Learned estimates of DFT results for real and hypothetical materials (not simulated directly).

ML-r²SCAN+rVV10 with HSE06 band edges predicts that Nb$_3$Al$_2$C(110) (P4$_1$32) on BaSnO$_3$(110) (Pm$\bar{3}$m) (remark: this method failed a lab check) has an electron injection barrier of -0.6 eV.
ML-r²SCAN+rVV10 gives amorphous Ni oxynitride with 25% N (remark: a learned potential made the glass) a mass per unit volume of 5.9 g cm⁻³.
ML-HSE06 + spin-orbit coupling predicts that the Si$_{0.0625}$Ge$_{0.9375}$/Hg$_{0.0625}$Cd$_{0.9375}$S heterojunction on Ge(001) (remark: this method failed a lab check) has a conduction band offset ΔE$_c$ (positive if lower in Si$_{0.0625}$Ge$_{0.9375}$) of -0.6 eV.
ML-r²SCAN+rVV10 predicts that amorphous H$_{45}$Sn$_{55}$ (mass density 1.910 g cm⁻³) (remark: a learned potential made the glass) has a ΔE$_f$ of 0.1 eV atom⁻¹.
ML-DD-r²SCANH predicts that SmGeS$_2$ (#14) (remark: 4f levels left out) has a predicted band gap of 1.3 eV.
ML-DFT-r2SCAN predicts that ReNa$_4$O$_4$ (#12) has an electron band mass of 9 mₑ.
ML-r²SCAN with HSE06 band edges gives V$_\text{Ba}$ in ZnBaPF (#129) (remark: further charges may be stable) a trap level E$_t$ − E$_v$ (0/−) of 0.0 eV.
an ML model of a dielectric-dependent hybrid + spin-orbit coupling predicts that the BaTi$_{0.5}$Hf$_{0.5}$O$_3$/SrZr$_{0.5}$Hf$_{0.5}$O$_3$ heterojunction on SrTiO$_3$(001) (remark: this method failed a lab check) has a conduction band offset ΔE$_c$ (positive if lower in BaTi$_{0.5}$Hf$_{0.5}$O$_3$) of 1.5 eV.